Output of a DFT surrogate for materials that may not exist:

| compound | space group | case | method | remark | result |
|---|---|---|---|---|---|
| LiFe$_{16}$Al$_{15}$ (111) surface | Fm$\bar{3}$m, No. 225 | - | ML-r²SCAN | - | surface energy 1.9 J/m² |
| TiMn$_3$Cu$_2$ (0001) surface | P$\bar{3}$m1, No. 164 | - | ML-r²SCAN | - | work function 3.8 eV |
| Mg$_3$Zn$_2$CdPd$_3$O$_{12}$ | Imma, No. 74 | - | ML-r²SCAN | - | electronic permittivity by r2SCAN 5.7 |
| CsGeBrF$_2$ | P3m1, No. 156 | - | ML-r2SCAN+rVV10 | - | energy of formation -2.2 eV per atom |
| Fr$_2$Ag$_2$ZrSe$_4$ | C222, No. 21 | interstitial magnesium atom ($\mathrm{Mg_{i}}$) | an ML model of the study of a defect (r2SCAN+rVV10, against HSE06's band edges) | further charges may be stable | defect's formation energy in mid-gap, under the growth that favours it 2.6 eV |
| La2Nd3Hf2Bi3O20 | C2/c | - | ML-r²SCAN | - | mean electron mass 0.7 electron masses |
| SrPtZnAl2 | I4mm | - | ML-r²SCAN | - | energy of formation -0.7 eV per atom |
| Ca3CdO4 | P4/mmm | (112) surface, from the bulk band edges | ML-r²SCAN | - | ionization potential 4.2 eV |
| Y$_5$Ge$_3$N$_9$ (110) surface | Cmce, No. 64 | - | ML-r²SCAN | - | ionization potential 4.4 eV |
| BaCo$_2$V$_2$O$_8$ (barium cobalt vanadate) | R$\bar{3}$m, No. 166 | - | ML-r²SCAN | - | hole mass 5 m_e |
| HfSc$_2$Ru$_2$Au$_4$ (01$\bar{1}$3) surface | P3m1, No. 156 | - | ML-r²SCAN | - | work function 4.3 eV |
| CaBi$_2$ZrO$_6$ | R3, No. 146 | terbium substituting for calcium ($\mathrm{Tb_{Ca}}$), under the most favorable growth conditions for the defect | ML-r2SCAN with HSE06 band edges | further charges may be stable | formation energy with Fermi level in mid gap 0.1 eV |